Learned estimates of DFT results for known or invented materials (not first-principles results):

| compound | space group | system | theory | remark | result |
|---|---|---|---|---|---|
| BiAuO2F2 | P2_1/m, No. 11 | Bi self-interstitial | ML-r2SCAN with HSE06 band edges | further charges may be stable | acceptor level (0/-) above Ev 2.40 eV |
| amorphous Si2Al2O7 gate dielectric on monolayer MoS2 | - | - | ML-r2SCAN with hybrid band edges | a learned potential made the glass; this method failed a lab check | electron injection barrier 2.61 eV |
| hexagonal Sr(10-11)/hexagonal HfB2(10-11) interface | - | - | ML-r2SCAN+rVV10 | this method failed a lab check | work of separation (WoS) 1.96 J/m^2 |
| Rb3Np2PuS6 | C2/m, No. 12 | - | ML-HSE06 hybrid DFT | - | predicted band gap 1.49 eV |
| Si(110)–TaV2 interface | - | - | ML-r2SCAN with HSE06 band edges | this method failed a lab check | n-type barrier height 0.44 eV |
| Co2Al4O9 | P-3, No. 147 | (10-12) slab | ML-r2SCAN+U | - | E_vac − E_VBM 6.40 eV |
| Hg0.25Zn0.75S0.0625Te0.9375/In0.4375Al0.375Ga0.1875As0.75Sb0.25, pseudomorphic on GaSb(001) | - | - | ML-HSE06 with spin–orbit coupling | this method failed a lab check | conduction-band edge of In0.4375Al0.375Ga0.1875As0.75Sb0.25 above that of Hg0.25Zn0.75S0.0625Te0.9375 -0.43 eV |
| Hf3Sb/amorphous ZrO2 stack | - | - | ML-r2SCAN meta-GGA | a learned potential made the glass; this method failed a lab check | eWF 3.67 eV |